Estimates, from a fitted model

For each compound: ML-estimated longitudinal speed of sound [km/s]; ML-estimated melting temperature [K]; ML-estimated atomic volume [Å³ per atom]; ML-estimated Young modulus [GPa]; ML-estimated enthalpy of formation from the elements [eV/atom]
Er0.96Ho0.04 (space group P63/mmc): 3.1 1708 30.5 70 -0.09
MnZrAs (space group Pnma, #62): 5.5 1942 16.49 190 -0.90
CdSr2Sb2: 3.5 1289 33.1 53 -0.90
AgMg17K8Sb28: 3.4 927 30.8 37 -0.43
Mg0.08Fe0.92S: 5.0 1417 16.58 80 -0.61
Na3In1.9Ga0.1As3: 3.5 1053 25.3 41 -0.46
VMnSb: 4.5 1410 18.06 110 -0.23
PtTl2C4S4: 2.7 826 22.2 24 0.03
Mn1.071Ag0.02Zn0.0081Sr0.0009Te: 3.6 1334 26.2 49 -0.53
Ca3Cd3Sb4: 3.6 1271 28.6 57 -0.69
TlLi3S2: 3.6 990 18.90 38 -1.15
Mn0.8Ru0.2Fe2Si: 7.0 1709 11.27 300 -0.30
MnZrK4Cs6S8: 3.2 1097 34.3 24 -1.46
ordered Sn0.25Si0.75Te: 3.1 831 28.5 40 -0.19
TaNdTe2: 3.6 1896 26.2 90 -1.03
CeLi2Si3O9: 6.5 1442 12.17 120 -3.15
As2Bi2F22Mn3: 3.2 674 14.79 34 -2.46
Mg2Si0.79Sn0.2Sb0.007As0.003: 6.9 1286 22.2 100 -0.24
W6Ca: 4.7 2817 17.15 260 0.12
CoTi4Sb4: 4.8 1463 19.73 130 -0.61
Zr2AlC0.6N0.4: 7.0 2274 16.61 240 -0.97
Zr0.08Sc0.92: 5.4 1592 24.7 78 -0.13
GaYb2Pr2: 2.7 1004 31.7 44 -0.32
Nb0.07Cr0.93: 6.7 1992 12.31 280 0.06
La2PbS4: 4.2 1718 24.4 80 -1.91
Be4Mg7CaN8: 9 1714 10.91 190 -1.07
MgSr2N2: 5.4 1474 19.21 90 -0.76
scandium(III) hydride (space group R-3, #148): 8 1186 7.93 140 -0.53